| Crystal | Space group | Case | Method | Solution energy relative to the elemental solute [eV] |
|---|---|---|---|---|
| tantalum | Im-3m, No. 229 | dilute Mn dopant | ML-r2SCAN | 0.27 |
| fcc magnesium | - | dilute Mo dopant | ML-r2SCAN | 1.54 |